Estimates for ideal, clean interfaces

With estimated r²SCAN+rVV10, we obtain for the ScAs (100)/ZnO (11-20) interface (remark: this method failed a lab check: work of separation) an ideal work of separation (W_sep) of 2.4 J/m2. With estimated r²SCAN+rVV10, we obtain for I4/mmm Hf3Te2(001) on I4/mcm Ba3TiS5(001) (remark: this method failed a lab check: work of separation) an ideal work of separation (W_sep) of 0.4 J/m2. With estimated r²SCAN+rVV10, we obtain for the Na (111)/NbSe2 (0001) interface an ideal work of separation (W_sep) of 1.6 J/m2. Calculations on the BaNbO3 (100)/ThOSe (001) interface with estimated r²SCAN+rVV10 (remark: this method failed a lab check: work of separation) yield an ideal work of separation (W_sep) of 1.3 J/m2. Calculations on Mg (0001) on top of C49-type HfSi2 (111) with estimated r²SCAN+rVV10 (remark: this method has passed no lab check, and failed one on pairs that react) yield a separation work of 1.8 J/m2. With estimated r²SCAN+rVV10, we obtain for the NiSb2 (010)/KAlF4 (102) interface (remark: this method failed a lab check: work of separation) an ideal work of separation (W_sep) of 0.2 J/m2. Calculations on the tetragonal PbTiO3 (210)/CaIn2P2 (10-10) interface with estimated r²SCAN+rVV10 yield an ideal work of separation (W_sep) of 0.7 J/m2. With estimated r²SCAN+rVV10, we obtain for the Pt2Si (112)/Ru (10-10) interface an ideal work of separation (W_sep) of 4.7 J/m2. Calculations on P-421c Pd4Se(001) on P-31m PbSb2O6(10-12) with estimated r²SCAN+rVV10 (remark: this method failed a lab check: work of separation) yield an ideal work of separation (W_sep) of 1.7 J/m2. Calculations on the ThN (100)/Re (0001) interface with estimated r²SCAN+rVV10 yield an ideal work of separation (W_sep) of 2.9 J/m2. Calculations on the BaSnO3 (100)/Cu3TaTe4 (100) interface with estimated r²SCAN+rVV10 yield an ideal work of separation (W_sep) of 0.9 J/m2. Calculations on the Cr (100)/Mg2NF (001) interface with estimated r²SCAN+rVV10 (remark: this method failed a lab check: work of separation) yield an ideal work of separation (W_sep) of 2.2 J/m2.